Q: What does ML-r²SCAN give for AlCe3PtS7 (space group P6_3, No. 173)?
A: The me* is 14.8 m₀.

Task: estimate the ML-r²SCAN result for C11H11N5O5 (space group P-1, No. 2).
Answer: me* 8.4 m₀